Estimated by a model fitted to DFT

- Fm-3m TbAs(100) on Cmcm CrB(111): estimated r2SCAN+rVV10 interfacial work of separation 2 J/m^2
- Sn(100) on a Si-terminated caesium chloride-type RuSi(111) substrate: estimated r2SCAN+rVV10 (remark: this method has passed no lab check, and failed one on pairs that react) interfacial work of separation 1.6 J/m^2
- P6/mmm ThNi2(0001) on Fm-3m Rb2PtCl6(111): estimated r2SCAN+rVV10 (remark: this method failed a lab check: work of separation) interfacial work of separation 2.3 J/m^2
- tetragonal MnIr(112) on rhombohedral CaCN₂(01-12): estimated r2SCAN+rVV10 (remark: this method failed a lab check: work of separation) interfacial work of separation 1.4 J/m^2
- monoclinic TaSb₂(001) on hexagonal MoN(11-20): estimated r2SCAN+rVV10 interfacial work of separation 4 J/m^2
- monoclinic NbSe₃(10-1) on rhombohedral BiAlO₃(11-20): estimated r2SCAN+rVV10 (remark: this method failed a lab check: work of separation) interfacial work of separation 0.4 J/m^2
- hexagonal Nb₂GaC(0001) on monoclinic V₂O₅(001): estimated r2SCAN+rVV10 (remark: this method failed a lab check: work of separation) interfacial work of separation 4 J/m^2
- Pt3Sn(111) on V-ended V3Si(111) (A15 structure): estimated r2SCAN+rVV10 (remark: this method has passed no lab check, and failed one on pairs that react) interfacial work of separation 4.2 J/m^2